Estimates, from a fitted model

# ML-estimated high-frequency dielectric constant; ML-estimated band-gap energy [eV]; ML-estimated atomic volume [Å³]; ML-estimated low-frequency dielectric constant
NiSe₀.₁₉₅S₁.₇₅₅: 10 0.41 15.74 12.6
Nb2SeBr4Cl10: 4.4 2.18 29.1 6.7
Cr2O7Ti2: 5.7 2.18 10.19 23.3
lead bromide PbBr: 7.1 1.33 32.5 31.0
Ge₅Mg₁₄Si₂: 14 0.71 21.6 21.3
aluminum nickel sulfide Al₂NiS₄: 6.0 1.55 18.37 9.5
Rb₂In₈Fe₃Se₁₂S₄: 6.1 1.38 27.6 11.2
monoclinic magnesium barium silicide Mg₃BaSi₂ (C2/m, monoclinic): 16 0.62 24.1 25.6
Ge₂.₄Bi₀.₆Ru₂: 24 0.13 16.59 40.0
zinc palladium oxide Zn₂PdO₄: 5.8 1.86 11.04 11.7
Na₄AlAsSe₂S₄: 4.2 2.50 23.6 9.4
scandium iodide ScI₃: 4.8 2.76 38.3 7.4
MgGeH₆: 4.3 3.13 10.08 9.6
ErAgO2: 4.5 3.57 15.92 10.1
orthorhombic B₆F₇ (Pnnm, orthorhombic): 2.1 6.56 13.14 3.94
InSb₀.₉₄As₀.₀₆: 15 0.16 33.8 16.9